Surrogate-model predictions

We ran surrogate r2SCAN+rVV10 on P6$_3$/mmc TaS$_2$ (0001)/P6$_3$/mmc NbSe$_2$ (0001) and found that its work of separation is 0.38 J/m².
We ran surrogate r2SCAN+rVV10 on P$\bar{6}$2m Pt$_2$Ge (10$\bar{1}$0)/Cmcm La$_3$TaO$_7$ (100) (remark: this method failed a lab check: work of separation) and found that its work of separation is 0.94 J/m².
When Pm$\bar{3}$m NbIr$_3$ (100)/Fddd RuGa$_2$ (111) is calculated with surrogate r2SCAN+rVV10 (remark: this method failed a lab check: work of separation), the work of separation is 3.99 J/m².
We ran surrogate r2SCAN+rVV10 on P4/mbm Ta3B2(110) on P42/mnm TiO2(110) (remark: this method failed a lab check: work of separation) and found that its work of separation is 2.92 J/m².
We ran surrogate r2SCAN+rVV10 on Cmcm TaB (111)/P6$_3$/m Nb$_3$Te$_4$ (10$\bar{1}$0) and found that its work of separation is 2.05 J/m².
We ran surrogate r2SCAN+rVV10 on Pnma Ni$_2$Ge (100)/Pm$\bar{3}$m SrMg (100) and found that its work of separation is 2.21 J/m².
When P4/mmm TiAl (001)/P6$_3$/mmc Pt$_2$Si$_3$ (10$\bar{1}$0) is calculated with surrogate r2SCAN+rVV10, the work of separation is 4.01 J/m².
When P42/mnm ZnF2(110) on Fm-3m Cs2SnCl6(100) is calculated with surrogate r2SCAN+rVV10, the work of separation is 0.2 J/m².